| Compound | Symmetry | Theory | Phonon-limited resistivity at 300 K [μΩ cm] |
|---|---|---|---|
| cubic Ga-Mg compound GaMg2 | Fm-3m | ML-PBEsol + spin-orbit coupling | 11.5 |
| cubic Ta-Ti-Co-Sn compound TaTi4Co4Sn | Pm-3m | ML-r2SCAN | 53 |
| cubic ZrC (zirconium carbide) | Fm-3m | ML-PBEsol | 16.5 |
| cubic PdBiSe (palladium bismuth selenide) | P2_13 | ML-PBEsol | 45.3 |
| monoclinic InGeTe3 | P2_1/m | ML-r2SCAN | 110 |
| tetragonal Zn3As2 (zinc arsenide) | P4/mbm | ML-r2SCAN | 73 |
| orthorhombic MoC (molybdenum monocarbide) | Pmmm | ML-r2SCAN | 9.5 |
| tetragonal CaPd2Sb2 (calcium palladium antimonide) | P4/nmm | ML-r2SCAN | 38.6 |
| monoclinic Ta-Co-Pb-Au compound Ta5CoPbAu | C2/m | ML-r2SCAN | 93 |
| cubic SPdSb | F-43m | ML-PBEsol + spin-orbit coupling | 46.2 |
| tetragonal MnBeV2Si14Os6 | I4/mmm | ML-r2SCAN | 41.0 |
| hexagonal Ta3ScN4 (tantalum scandium nitride) | P-6m2 | ML-r2SCAN | 25.7 |
| tetragonal Ni-Cu-Au compound Ni2CuAu | I-4m2 | ML-PBEsol | 5.6 |
| Zr4Pd5Sb5 | R-3m | ML-r2SCAN | 89 |
| rhombohedral La3Y3Cu8Si2Sn2 | R3m | ML-r2SCAN | 86 |
| rhombohedral Np-Ga-Fe-Co compound NpGa10Fe5Co5 | R3m | ML-PBEsol | 81 |
| tetragonal Ti-Ag-Ir-Rh compound Ti9AgIr11Rh4 | P4/mbm | ML-PBEsol | 29.3 |
| CaMn2Al3 | P6/mmm | ML-r2SCAN | 32.3 |
| monoclinic Ba-Sr-Ca-La compound Ba6Sr9Ca2La3 | C2/m | ML-r2SCAN | 110 |
| trigonal Ca4Ta14AgTe5S2 | P3m1 | ML-r2SCAN | 95 |
| Sc5Pt4Te | I4/m | ML-r2SCAN | 38.1 |
| trigonal Li2Y2MgTiMn3N8 | P3m1 | ML-PBEsol | 110 |
| orthorhombic MgMoB4 (magnesium molybdenum boride) | Pbam | ML-PBEsol + spin-orbit coupling | 35.1 |
| hexagonal VMoN2 (vanadium molybdenum nitride) | P6_322 | ML-r2SCAN | 23.5 |
| Li2AgRh2 | I41/amd | ML-PBEsol + spin-orbit coupling | 16.1 |
| hexagonal Ca6Bi4Sb7 (calcium bismuth antimonide) | P-6 | ML-r2SCAN | 115 |
| orthorhombic Zr-Pd-Ga compound Zr3Pd3Ga | Cmcm | ML-r2SCAN | 85 |
| orthorhombic La3SbY2 | Immm | ML-r2SCAN | 101 |
| ZrSn2Si2 | I4/mmm | ML-PBEsol | 18.7 |
| tetragonal W-Pt compound WPt3 | I4/mmm | ML-r2SCAN | 21.9 |
| tetragonal Ni-Mo-Pt compound NiMo3Pt6 | I4/mmm | ML-PBEsol | 23.0 |
| hexagonal Y-Au compound YAu2 | P6/mmm | ML-r2SCAN | 19.9 |